Surrogate-model predictions

surrogate HSE06 predicts that a pair made of an indium-on-hafnium substitution and vanadium in an interstitial position in monoclinic HfO₂ (#14) has an association energy for Fermi level at the host's own trapped hole's level (positive = bound) of 0.41 eV.
ML-estimated r2SCAN gives the interstitial As atom, q = 0 in Al2O3 (R-3c) (corundum) a migration barrier of 1.6 eV.
surrogate HSE06 predicts that As on the Si sublattice with the O_Si substitutional defect as its nearest neighbour in 4H-SiC has a binding energy (attraction positive) for As_Si(+1) + O_Si(+1) → As_Si–O_Si(+2) of -0.13 eV.
surrogate HSE06 gives a complex of C on the O site and Nb substituting for Ga in β-Ga2O3 (remark: shallow levels aren't counted) a thermodynamic +2/+1 level above the valence band of 2.57 eV.
ML-predicted HSE06 predicts that substitutional germanium on the zirconium sublattice paired with a Li_Zr substitution in monoclinic ZrO2 has a binding energy for Ge_Zr(-2) + Li_Zr(-3) → Ge_Zr–Li_Zr(-5) of -0.63 eV.